ML-HSE06 hybrid DFT predicts that the (100) surface of Ca2CdSb2 (Cmc21) (from the bulk band edges) has an ionisation energy of 4.08 eV. ML-HSE06 hybrid DFT gives trigonal Zn2Li4P2S(10-12) surface (P-3m1) (from the bulk band edges) an ionisation energy of 4.33 eV. ML-HSE06 hybrid DFT predicts that tetragonal HgRb2F4(101) surface (I4/mmm) (from the bulk band edges) has an ionisation energy of 6.18 eV. ML-r2SCAN meta-GGA gives the (210) surface of Ag2TiF6 (P42/mnm) (from the bulk band edges) an ionisation energy of 7.05 eV. ML-r2SCAN meta-GGA gives the (10-1) surface of CuMg2As2O8 (P21/c) (from the bulk band edges) an ionisation energy of 7.40 eV. ML-HSE06 hybrid DFT gives the (101) surface of RbCN (Pmmn) (from the bulk band edges) an ionisation energy of 7.05 eV. ML-HSE06 hybrid DFT gives rhombohedral ScSb3Te6(01-12) surface (R-3m) (from the bulk band edges) an ionisation energy of 5.03 eV. ML-HSE06 hybrid DFT predicts that tetragonal MgSrAsF(101) surface (P4/nmm) (from the bulk band edges) has an ionisation energy of 4.06 eV. ML-r2SCAN meta-GGA gives the (10-11) surface of Sr2AsBr (R-3m) (from the bulk band edges) an ionisation energy of 3.55 eV. ML-r2SCAN+rVV10 predicts that orthorhombic Ti2Ag2P2S11(101) surface (Pnma) (from the bulk band edges) has an ionisation energy of 5.73 eV. ML-HSE06 hybrid DFT predicts that monoclinic Zr3YKCs8As8(001) surface (C2) (from the bulk band edges) has an ionisation energy of 2.02 eV. ML-r2SCAN+rVV10 predicts that cubic NbRb3Te4(100) surface (P-43m) (from the bulk band edges) has an ionisation energy of 4.44 eV. ML-r2SCAN meta-GGA gives the (001) surface plane of orthorhombic potassium lanthanum fluoride (KLaF4) (Pnma) (from the bulk band edges) an ionisation energy of 7.39 eV. ML-r2SCAN meta-GGA gives the (001) surface of CaCu2O2 (Pnma) (from the bulk band edges) an ionisation energy of 4.00 eV. ML-HSE06 hybrid DFT gives cubic Ga3YO6(111) surface (Ia-3) (from the bulk band edges) an ionisation energy of 7.67 eV. ML-HSE06 hybrid DFT gives monoclinic CsHICl(210) surface (Pm) (from the bulk band edges) an ionisation energy of 6.45 eV. ML-r2SCAN meta-GGA gives cubic Ta2MgN4(100) surface (Fd-3m) (from the bulk band edges) an ionisation energy of 5.32 eV. ML-r2SCAN+rVV10 gives monoclinic In5S5Cl(110) surface (P21/m) (from the bulk band edges) an ionisation energy of 5.85 eV. ML-r2SCAN meta-GGA gives the (110) surface of Eu12SiO20 (I23) (from the bulk band edges) an ionisation energy of 4.51 eV. ML-HSE06 hybrid DFT gives cubic SmBa2SbO6(111) surface (Fm-3m) (from the bulk band edges) (remark: 4f levels left out) an ionisation energy of 3.74 eV. ML-HSE06 hybrid DFT predicts that the (010) surface plane of triclinic potassium niobium oxide (KNbO3) (P-1) (from the bulk band edges) has an ionisation energy of 5.12 eV. ML-r2SCAN+rVV10 gives the (10-11) surface of Ge (R-3) (from the bulk band edges) an ionisation energy of 4.75 eV. ML-r2SCAN+rVV10 gives the (01-111) surface plane of rhombohedral arsenic(III) sulfide (As2S3) (R-3m) (from the bulk band edges) an ionisation energy of 5.45 eV. ML-HSE06 hybrid DFT gives the (112) surface of RbFe2Se3 (Cmcm) (from the bulk band edges) an ionisation energy of 5.75 eV.